Estimates, from a fitted model

Each compound, then its ML-estimated band gap [electron volts]
GeSe1.64O0.36 2.3
Pb1.9Sn1.1O4 2.7
Na2SnSeO6 3.6
K0.94Cs0.06I 5.9
NaHfPO5 6.5
K0.9Tl0.1BiS2 1.3
Cu4LaSe4 0.9
BeGeAs2 1.4
CeMg3As3 0.80
Ba2.94InC0.06S4Br 3.3
Cu2Al2TiSe4 1.2
RbAlS2 4.6
CdSe0.1S0.9 2.3
Zn0.55Cd0.45In2Se4 1.7
Mg0.3Hg0.7Cl2 4.3
InP0.9Sb0.1 1.1
In0.83Ga0.17P 1.6
CuC0.952S0.952N0.9Br0.1 (R3m) 3.8
K3SmP2S8 3.0
Mg2Si0.95Ge0.05O4 8.1
Rb2In2PdS6 2.0
Ca2Se5As2 1.6
ZnCr1.9In0.1Se4 1.3
Dy4Te3Se4 (C2/m) 1.0